Estimated by a model fitted to DFT

| Compound | Theory | Remark | Result |
|---|---|---|---|
| cubic TmAu(100) covered by cubic Laves phase HfMo₂(110) | surrogate r²SCAN+rVV10 | - | ideal work of separation (W_sep) 3.68 J m⁻² |
| cubic platinum diphosphide (110) covered by cubic ruthenium aluminide (110) | surrogate r²SCAN+rVV10 | this method failed a lab check: work of separation | ideal work of separation (W_sep) 3.56 J m⁻² |
| CaCu5-type ThIr₅(112̄1) covered by D0a Cu₃Al(100) | surrogate r²SCAN+rVV10 | - | ideal work of separation (W_sep) 4.08 J m⁻² |
| rhombohedral strontium nitride iodide (0001) covered by cubic niobium monoxide (100) | surrogate r²SCAN+rVV10 | this method failed a lab check: work of separation | ideal work of separation (W_sep) 0.39 J m⁻² |
| orthorhombic rhodium(III) oxide (100) covered by cubic indium phosphide (110) | surrogate r²SCAN+rVV10 | - | ideal work of separation (W_sep) 1.54 J m⁻² |
| Fm-3m ZrO2(110) on Fd-3m Y2Ti2O7(110) | surrogate r²SCAN+rVV10 | - | ideal work of separation (W_sep) 1.89 J m⁻² |
| pyrite-type palladium diarsenide (111) covered by cubic NiMnSb(111) | surrogate r²SCAN+rVV10 | - | ideal work of separation (W_sep) 2.92 J m⁻² |
| rhombohedral sodium yttrium sulfide (0001) covered by rhombohedral RbLuO₂(0001) | surrogate r²SCAN+rVV10 | - | ideal work of separation (W_sep) 1.11 J m⁻² |
| monoclinic indium niobate (110) covered by K2NiF4-type Ba₂ZrS₄(001) | surrogate r²SCAN+rVV10 | - | ideal work of separation (W_sep) 1.07 J m⁻² |
| iron(110) on top of ditungsten boride (101) | surrogate r²SCAN+rVV10 | this method has passed no lab check, and failed one on pairs that react | separation work 4.97 J m⁻² |
| cubic silver oxide (100) covered by orthorhombic germanium selenide (100) | surrogate r²SCAN+rVV10 | - | ideal work of separation (W_sep) 1.44 J m⁻² |
| α-Ta(100) covered by rhombohedral Ti₈C₅(011̄5) | surrogate r²SCAN+rVV10 | - | ideal work of separation (W_sep) 3.5 J m⁻² |
| platinum(001) on top of V-terminated SrVO₃(001) | surrogate r²SCAN+rVV10 | this method has passed no lab check, and failed one on pairs that react | separation work 1.67 J m⁻² |
| α-Th(100) covered by α-Co₂Si(001) | surrogate r²SCAN+rVV10 | - | ideal work of separation (W_sep) 3.81 J m⁻² |
| rhenium(0001) on top of barium oxide (110) | surrogate r²SCAN+rVV10 | this method failed a lab check: a work of adhesion's change between two substrates | separation work 1.36 J m⁻² |
| R-3m RbErS2(10-14) on F-43m InAs(110) | surrogate r²SCAN+rVV10 | - | ideal work of separation (W_sep) 0.47 J m⁻² |
| P-AuBr(001) covered by cubic Laves phase ZrW₂(100) | surrogate r²SCAN+rVV10 | this method failed a lab check: work of separation | ideal work of separation (W_sep) 1.93 J m⁻² |
| scheelite hafnium germanate (001) covered by cubic RuGe(100) | surrogate r²SCAN+rVV10 | - | ideal work of separation (W_sep) 1.23 J m⁻² |
| trigonal Sb₂Te(0001) covered by bct indium(101) | surrogate r²SCAN+rVV10 | - | ideal work of separation (W_sep) 0.5 J m⁻² |
| antifluorite dirhodium phosphide (110) covered by bct indium(110) | surrogate r²SCAN+rVV10 | - | ideal work of separation (W_sep) 2.54 J m⁻² |
| orthorhombic lanthanum ferrite (100) covered by hexagonal NbAu₂(112̄0) | surrogate r²SCAN+rVV10 | this method failed a lab check: work of separation | ideal work of separation (W_sep) 1.57 J m⁻² |
| cubic Ca₃SnO(110) covered by pyrite-type palladium diantimonide (110) | surrogate r²SCAN+rVV10 | this method failed a lab check: work of separation | ideal work of separation (W_sep) 1.7 J m⁻² |
| iridium(001) on top of yttrium orthoaluminate (100) | surrogate r²SCAN+rVV10 | this method failed a lab check: a work of adhesion's change between two substrates | separation work 1.57 J m⁻² |
| orthorhombic Y₃GaO₆(110) covered by tetragonal Pd₄Se(110) | surrogate r²SCAN+rVV10 | this method failed a lab check: work of separation | ideal work of separation (W_sep) 1.71 J m⁻² |